Estimated by a model fitted to DFT

When Fd-3m LiZn(111) on an Im-3m Li(111) substrate is calculated with estimated r2SCAN+rVV10, the interfacial work of separation is 1.13 J/m^2. We ran estimated r2SCAN+rVV10 on Fm-3m Pd(100) on an I-42d CuAlS2(110) substrate (remark: this method failed a lab check: work of separation) and found that its interfacial work of separation is 1.82 J/m^2.